Estimated by a model fitted to DFT

ML-estimated r2SCAN+rVV10 gives a β′-NbRu (101)/hexagonal ScB₂ (112̄0) stack an ideal work of separation of 4.36 J/m². ML-estimated r2SCAN+rVV10 predicts that a cubic CoSi₂ (110)/orthorhombic Cu₂SnTe₃ (121) stack has an ideal work of separation of 1.43 J/m².